Machine-learning estimates for known or invented materials (not first-principles results).

Formula & Symmetry & System & Theory & Ionization energy [eV] \\
\hline
YIr(BO3)2 & R-3 & (0001) surface plane, from the bulk band edges & ML-DFT-r2SCAN & 4.90 \\
InVO3 & C2 & (10-1) surface, from the bulk band edges & ML-r²SCAN+U & 5.11 \\
HgMo4S8 & Cmc21 & (010) surface, from the bulk band edges & ML-DFT-HSE06 & 5.46 \\
RbAgRe2O8 & P1 & (1-10) surface, from the bulk band edges & ML-DFT-HSE06 & 7.50 \\
C4H4N4O2Zn & P21/c & (011) surface, from the bulk band edges & ML-DFT-HSE06 & 8.08 \\
Ra4PtO6 & R-3c & (01-12) surface, from the bulk band edges & ML-DFT-r2SCAN & 1.89 \\
ZnMnO3 & R-3 & (10-17) surface plane, from the bulk band edges & ML-r²SCAN+U & 7.20 \\
Ga10Si3C3N18 & P-1 & (011) surface, from the bulk band edges & ML-DFT-HSE06 & 7.03 \\
GaTa2O6 & P42/mnm & (2 2 1) surface plane, from the bulk band edges & ML-DFT-r2SCAN & 5.12 \\
Ir3(AsO4)4(O2)2 & P-1 & (1-11) surface, from the bulk band edges & ML-DFT-r2SCAN & 7.79 \\
YHS2 & Pnma & (001) surface, from the bulk band edges & ML-DFT-r2SCAN & 6.62 \\
LaSe3 & P-421m & (1 0 1) surface plane, from the bulk band edges & ML-r²SCAN+rVV10 & 5.23 \\